Estimated by a model fitted to DFT

ML-r2SCAN+rVV10 predicts that zinc-blende BeTe (111)B with an orthorhombic PdSi (101) overlayer (remark: this method failed a lab check: work of separation) has a work of separation of 1.2 J/m².
ML-r2SCAN+rVV10 gives monoclinic LuTaO$_4$ (11-1) with a tetragonal SnO$_2$ (101) overlayer a work of separation of 1.46 J/m².
ML-r2SCAN+rVV10 predicts that trigonal Ti$_2$O (0001) with an orthorhombic HfSi (210) overlayer has a work of separation of 3.66 J/m².
ML-r2SCAN+rVV10 predicts that cubic LaPd$_3$ (100) with an orthorhombic PtGe (001) overlayer has a work of separation of 3.1 J/m².
ML-r2SCAN+rVV10 gives L12 VIr$_3$ (110) with a CsCl-type LiTl (110) overlayer a work of separation of 3.17 J/m².
ML-r2SCAN+rVV10 gives the Ir (001)/Si-terminated X1 oxyorthosilicate-type La$_2$SiO$_5$ (010) interface (remark: this method failed a lab check: a work of adhesion's change between two substrates) a work of separation of 1.13 J/m².
ML-r2SCAN+rVV10 gives orthorhombic CsCuO (110) with a tetragonal Ta$_2$Si (112) overlayer (remark: this method failed a lab check: work of separation) a work of separation of 1.08 J/m².
ML-r2SCAN+rVV10 predicts that cubic AlAs (110) with an orthorhombic LaGaO$_3$ (001) overlayer has a work of separation of 1.99 J/m².
ML-r2SCAN+rVV10 gives fcc Pd (110) with a cubic MgPd (111) overlayer a work of separation of 3.81 J/m².
ML-r2SCAN+rVV10 predicts that orthorhombic Ag$_2$SeO$_4$ (001) with a trigonal ZrTe$_2$ (0001) overlayer (remark: this method failed a lab check: work of separation) has a work of separation of 0.36 J/m².
ML-r2SCAN+rVV10 predicts that orthorhombic Mo$_2$C (101) with a cubic RuAl (100) overlayer has a work of separation of 6.14 J/m².
ML-r2SCAN+rVV10 gives orthorhombic BaI$_2$ (101) with a hcp Os (0001) overlayer (remark: this method failed a lab check: work of separation) a work of separation of 0.71 J/m².
ML-r2SCAN+rVV10 gives monoclinic TaS$_3$ (10-1) with a TiSi$_2$ (021) (Cmcm) overlayer a work of separation of 0.85 J/m².
ML-r2SCAN+rVV10 gives tetragonal KGa$_3$ (112) with a fcc Ag (110) overlayer (remark: this method failed a lab check: work of separation) a work of separation of 1.54 J/m².
ML-r2SCAN+rVV10 predicts that wurtz-stannite Cu$_2$CdSiS$_4$ (010) with an orthorhombic FeP$_2$ (010) overlayer has a work of separation of 0.76 J/m².
ML-r2SCAN+rVV10 predicts that orthorhombic BaCu$_2$Se$_2$ (001) with a hexagonal LaCu$_2$ (10-10) overlayer (remark: this method failed a lab check: work of separation) has a work of separation of 2.6 J/m².
ML-r2SCAN+rVV10 predicts that hexagonal Ti$_5$Si$_3$ (10-11) with a fcc Cu (100) overlayer has a work of separation of 3.28 J/m².
ML-r2SCAN+rVV10 gives cubic CaS (100) with a cubic LaZn (100) overlayer (remark: this method failed a lab check: work of separation) a work of separation of 0.88 J/m².
ML-r2SCAN+rVV10 gives rhombohedral PdCoO$_2$ (01-12) with a hexagonal NiSb (10-10) overlayer a work of separation of 1.13 J/m².
ML-r2SCAN+rVV10 gives P63/mmc ZrNi3(10-11) on C2/m MnPS3(001) (remark: this method failed a lab check: work of separation) a work of separation of 2.14 J/m².
ML-r2SCAN+rVV10 gives tetragonal BaHfN$_2$ (001) with a cubic Ti$_2$C (100) overlayer (remark: this method failed a lab check: work of separation) a work of separation of 1.55 J/m².
ML-r2SCAN+rVV10 gives Fm-3m Ag(111) on Pnma NiGe(001) a work of separation of 1.92 J/m².
ML-r2SCAN+rVV10 gives P-3m1 TiSe2(0001) on P63mc BeO(0001)A (remark: this method failed a lab check: work of separation) a work of separation of 0.3 J/m².
ML-r2SCAN+rVV10 predicts that tetragonal ScVO$_4$ (110) with a PuBr3-type DyCl$_3$ (021) overlayer has a work of separation of 0.41 J/m².
ML-r2SCAN+rVV10 gives β′-TaRu (101) with a tetragonal MnIr (112) overlayer a work of separation of 4.52 J/m².
ML-r2SCAN+rVV10 gives P42/nmc Nb4O5(100) on P4/mmm MnIr(101) a work of separation of 3.19 J/m².
ML-r2SCAN+rVV10 predicts that tetragonal LuVO$_4$ (110) with a tetragonal TiAl$_3$ (101) overlayer (remark: this method failed a lab check: work of separation) has a work of separation of 1.92 J/m².
ML-r2SCAN+rVV10 predicts that tetragonal YPO$_4$ (100) with a hexagonal Ni$_3$N (10-11) overlayer (remark: this method failed a lab check: work of separation) has a work of separation of 1.07 J/m².
ML-r2SCAN+rVV10 gives cubic Na$_2$S (111) with a cubic LaRh$_2$ (111) overlayer (remark: this method failed a lab check: work of separation) a work of separation of 0.89 J/m².
ML-r2SCAN+rVV10 gives trigonal BaZnO$_2$ (0001) with a trigonal MgBe$_2$N$_2$ (0001) overlayer a work of separation of 0.76 J/m².
ML-r2SCAN+rVV10 predicts that hexagonal Cr$_2$AlC (0001) with a D03 Fe$_3$Si (100) overlayer has a work of separation of 5.22 J/m².
ML-r2SCAN+rVV10 gives cubic OsSi (100) with a tetragonal Ba$_2$ZrO$_4$ (001) overlayer a work of separation of 1.43 J/m².